Surrogate-model predictions for real and hypothetical materials (not first-principles results).

Calculations on rhodium(111) bonded to B-terminated ditantalum boride (001) (CuAl2 structure) with ML-r2SCAN+rVV10 (remark: this method failed a lab check) yield an interfacial cleavage energy of 5.4 J m⁻². With ML-r2SCAN, we obtain for Cu₄OsMo₂B₂ (space group Cmmm) a shear modulus of elasticity of 105 GPa.